amorphous Y2O3-Al2O3-MgO (40 mol% Al2O3 and 9.5 mol% MgO, balance Y2O3)
functional: ML-r2SCAN
remark: a learned potential made the glass
formation energy: -3.4 eV atom⁻¹

amorphous Se56Sb26Si18
functional: ML-r2SCAN+D3
remark: a learned potential made the glass
formation energy: -0.3 eV atom⁻¹

amorphous S44Sb30As26
functional: ML-r2SCAN+D3
remark: a learned potential made the glass
formation energy: -0.1 eV atom⁻¹

amorphous S75As13Se12
functional: ML-r2SCAN+D3
remark: a learned potential made the glass
formation energy: 0.0 eV atom⁻¹

amorphous S89Ta11
functional: ML-r2SCAN+D3
remark: a learned potential made the glass
formation energy: -0.2 eV atom⁻¹

amorphous Ge55Ta41Nb4 oxide
functional: ML-r2SCAN
remark: a learned potential made the glass
formation energy: -2.5 eV atom⁻¹

amorphous Ga23Si6S61Te10
functional: ML-r2SCAN+D3
remark: a learned potential made the glass
formation energy: -0.4 eV atom⁻¹

amorphous Te45Se35As12Sb8
functional: ML-r2SCAN+D3
remark: a learned potential made the glass
formation energy: 0.0 eV atom⁻¹

amorphous Te58Si16As12S8Ge6
functional: ML-r2SCAN+D3
remark: a learned potential made the glass
formation energy: 0.0 eV atom⁻¹

amorphous Ti83As17 oxynitride with 34% N
functional: ML-r2SCAN
remark: a learned potential made the glass
formation energy: -1.9 eV atom⁻¹

amorphous Ga2O3-Ta2O5 (46 mol% Ta2O5, balance Ga2O3)
functional: ML-r2SCAN
remark: a learned potential made the glass
formation energy: -2.6 eV atom⁻¹

amorphous Ge15Te8Se77
functional: ML-r2SCAN+D3
remark: a learned potential made the glass
formation energy: 0.0 eV atom⁻¹

amorphous S53As22Si13Se12
functional: ML-r2SCAN+D3
remark: a learned potential made the glass
formation energy: -0.3 eV atom⁻¹

amorphous MgO/Y2O3-doped SiO2 (17.3 mol% MgO and 1.5 mol% Y2O3)
functional: ML-r2SCAN
remark: a learned potential made the glass
formation energy: -2.9 eV atom⁻¹

amorphous Sb76Si16Te8
functional: ML-r2SCAN+D3
remark: a learned potential made the glass
formation energy: 0.1 eV atom⁻¹

amorphous Sb38As34S21Si7
functional: ML-r2SCAN+D3
remark: a learned potential made the glass
formation energy: -0.1 eV atom⁻¹